Estimated by a model fitted to DFT

{"formula": "magnesium fluoride (100) (rutile structure)–lead(001) interface", "xc": "ML-predicted r²SCAN+rVV10", "remark": "this method failed a lab check: a work of adhesion's change between two substrates", "work of separation [J/m²]": 0.28}
{"formula": "tetragonal molybdenum disilicide (001)/monoclinic Nb2Se(001) interface", "xc": "ML-predicted r²SCAN+rVV10", "work of separation [J/m²]": 1.76}
{"formula": "hexagonal LaCu2(0001)/hexagonal tantalum disilicide (0001) interface", "xc": "ML-predicted r²SCAN+rVV10", "work of separation [J/m²]": 3.52}
{"formula": "orthorhombic BaPd(111)/tetragonal strontium orthotitanate (001) interface", "xc": "ML-predicted r²SCAN+rVV10", "remark": "this method failed a lab check: work of separation", "work of separation [J/m²]": 0.76}
{"formula": "hexagonal samarium(0001)/bcc tungsten(110) interface", "xc": "ML-predicted r²SCAN+rVV10", "work of separation [J/m²]": 3.49}
{"formula": "delafossite PtCoO2(0001)/fluorite-type praseodymium dihydride (110) interface", "xc": "ML-predicted r²SCAN+rVV10", "work of separation [J/m²]": 4.16}
{"formula": "cubic LaRu2(111)/rhombohedral diyttrium carbide (0001) interface", "xc": "ML-predicted r²SCAN+rVV10", "work of separation [J/m²]": 1.69}
{"formula": "cubic vanadium nitride (100)/monoclinic Ta2Se3(10-1) interface", "xc": "ML-predicted r²SCAN+rVV10", "work of separation [J/m²]": 0.79}
{"formula": "fcc gold(110)/L21 Co2MnAl(110) interface", "xc": "ML-predicted r²SCAN+rVV10", "work of separation [J/m²]": 3.18}
{"formula": "rhombohedral calcium carbonate (10-11)/ferroelectric orthorhombic zirconia(210) interface", "xc": "ML-predicted r²SCAN+rVV10", "work of separation [J/m²]": 1.57}
{"formula": "tetragonal tetrapalladium sulfide (110)/fcc silver(111) interface", "xc": "ML-predicted r²SCAN+rVV10", "work of separation [J/m²]": 2.6}
{"formula": "cubic gallium arsenide (110)/β-PbF2(110) interface", "xc": "ML-predicted r²SCAN+rVV10", "work of separation [J/m²]": 0.86}
{"formula": "orthorhombic nickel germanide (011)/tetragonal thulium oxyiodide (001) interface", "xc": "ML-predicted r²SCAN+rVV10", "remark": "this method failed a lab check: work of separation", "work of separation [J/m²]": 0.35}
{"formula": "tantalum nitride (11-20) (P-6m2)/tetragonal Nb3Si2(100) interface", "xc": "ML-predicted r²SCAN+rVV10", "work of separation [J/m²]": 3.72}
{"formula": "cubic iridium triphosphide (100)/cubic cesium lead chloride (100) interface", "xc": "ML-predicted r²SCAN+rVV10", "work of separation [J/m²]": 0.38}
{"formula": "R-3c AlF3(0001) on R-3m RbLuSe2(10-14)", "xc": "ML-predicted r²SCAN+rVV10", "work of separation [J/m²]": 0.49}